compound & space group & system & functional & wavenumber below which vibrational modes carry 90% of the heat current [cm^-1] \\
\hline
NaAgZrS$_3$ & P2$_1$/m, no. 11 & absolute temperature 300 K & ML-r2SCAN meta-GGA & 176 \\
CaBiO(VO4) & R-3c & at 300 K & ML-r2SCAN meta-GGA & 296 \\
NaAgI$_2$ & R3m, no. 160 & absolute temperature 300 K & ML-r2SCAN+rVV10 & 61.6 \\
Ba$_3$SrMg$_3$Ge$_2$O$_{11}$ & C2, no. 5 & absolute temperature 300 K & ML-r2SCAN meta-GGA & 263 \\
Sr$_2$Mn$_2$OSe$_2$Cl$_2$ & I4/mmm, no. 139 & absolute temperature 300 K & ML-r2SCAN meta-GGA & 238 \\
Rb$_6$YLuF$_{12}$ & Cc, no. 9 & absolute temperature 300 K & ML-r2SCAN meta-GGA & 107 \\
perovskite DyGaO$_3$ & - & absolute temperature 300 K & ML-r2SCAN+U & 228 \\
KSrCeSbO$_6$ & F$\bar{4}$3m, no. 216 & absolute temperature 300 K & ML-r2SCAN meta-GGA & 336 \\